# Machine-learning estimates for real and hypothetical materials (not calculations)

Compound; Symmetry; Case; Theory; Remark; Result
La3Mg on amorphous Al2O3, with 2 interfacial O atoms per nm²; -; -; ML-r²SCAN; a learned potential made the glass; unrelaxed work of adhesion 3.11 J m-2
a-Ge42Sb2Te56; -; -; ML-r²SCAN+D3; a learned potential made the glass; formation energy E_f 0.04 eV atom⁻¹
ZnNpNaGeS4; Amm2; -; ML-r²SCAN; -; shear modulus 26.0 GPa
NaTaO3(001)–Al(001) interface; -; -; ML-r²SCAN+rVV10 with HSE06 band edges; -; n-SBH -0.08 eV
film of La3S4 on β-Ga2O3(100); -; -; ML-r²SCAN with HSE06 band edges; this method failed a lab check; n-SBH 0.04 eV
TaAgO2F2; P21/m; silver antisite on the tantalum site; ML-HSE; further charges may be stable; (+/0) defect level above the top of the valence band 0.47 eV
Hg3Tl6SeS2; C2/m; (111) surface; ML-r²SCAN+rVV10; -; E_surf 0.33 J m-2
LiMgSi3As5; Pna21; -; ML-r²SCANh; without LO-TO splitting; maximum zone-center phonon frequency (no LO-TO splitting) 448 1/cm
film of PaAs2(001) [P4/nmm] on Li2S(111) [Fm-3m]; -; -; ML-r²SCAN+rVV10; this method failed a lab check; separation work 0.37 J m-2
Ni2SnTeO6; R3; at 300 K; ML-r²SCAN+U; -; lattice contribution to thermal conductivity in the isotopically pure limit 8.3 W/m-K
Al0.75Ga0.25As0.25Sb0.75/In0.8125Al0.1875P0.6875Sb0.3125 on AlP0.375Sb0.625(110); -; -; ML-HSE06 + spin-orbit coupling; this method failed a lab check; barrier height for holes going from Al0.75Ga0.25As0.25Sb0.75 to In0.8125Al0.1875P0.6875Sb0.3125 0.19 eV
C6H20Br2N2O2; P-1; -; ML-HSE; -; estimated electronic band gap 6.38 eV